Surrogate-model predictions

Compound	Theory	Remark	Ideal work of separation (W_sep) [J m-2]
P6322 Ni3N(0001) on Fm-3m Pd(110)	ML-predicted r²SCAN+rVV10	-	3.73
P21/c HfO2(11-1) on P-4m2 InGaSb2(100) [zincblende (110)]	ML-predicted r²SCAN+rVV10	-	0.47
TiSi(001)/FeAl6(100)	ML-predicted r²SCAN+rVV10	-	2.43
Au(110)/PbClF(001)	ML-predicted r²SCAN+rVV10	this method failed a lab check: work of separation	0.51
AuSn(0001)/Ti3Se4(10-10)	ML-predicted r²SCAN+rVV10	-	1.29
Ni3Si(100)/TaN(10-10) [P-6m2]	ML-predicted r²SCAN+rVV10	-	3.27
CaHCl(001)/MgO(100)	ML-predicted r²SCAN+rVV10	-	0.27
OsAl2(001)/cubic CuI(100)	ML-predicted r²SCAN+rVV10	-	1.18
Pd(100)/ScB2(10-11)	ML-predicted r²SCAN+rVV10	-	4.01
R-3m B(01-12) on Pbcn BiVO4(010)	ML-predicted r²SCAN+rVV10	-	2.84
CoPt(101)/Pt5Se4(001)	ML-predicted r²SCAN+rVV10	-	1.96
CuSe2(010)/TlF(100)	ML-predicted r²SCAN+rVV10	this method failed a lab check: work of separation	0.27